Estimates from a network trained on simulations.

[ML-DFT (PBEsol)] EuZn2Sb2 (P-3m1): room-temperature resistivity = 48 uOhm cm